1. Ac2S3 (space group Pnma), S vacancy: ML-DD-RSH-CAM (remark: further charges may be stable) transition level above valence band (+1/0) 2.19 eV
2. InP₃ on top of SiGe (001): ML-DFT (r2SCAN) interface energy 0.65 J/m²